Estimates, from a fitted model

# ML-estimated lattice thermal conductivity κ_L [W/(m K)]
Y2Ge2Te5, 0.99
Ta0.7938Nb0.0162CoSb, 2.99
Sr2In5P5, 4.33
Ti0.95Hf0.05S3, 4.44
CdTbCsO3, 2.69
CoIn6.4Sn1.6Y2, 2.03
Ba3PSe3, 0.99
Si2W5, 11.9
PrMn4Pb12, 0.95
In0.96Ga0.04As (F-43m), 12.5
SiOsSb2 (Im-3, #204), 4.81
Rb1.92Cs0.08CuCl4 (Cmce), 0.70
ZrSiTe4, 1.66
Ca3.21Tb0.79Bi3, 1.41
Bi12Mg3P2PdS27, 0.71
KB3As2Se10 (I41/a, #88), 0.85
SnAg4P10, 1.62
Ca0.78Ni13.22P7, 3.29
Cu0.008Ag0.002Bi2S3, 0.99
BaCdP, 2.04
CrTe0.6As0.4Se4, 1.43
Ga2Sr5Sb6, 0.96
AuGa3, 1.61
In2BiS4, 1.35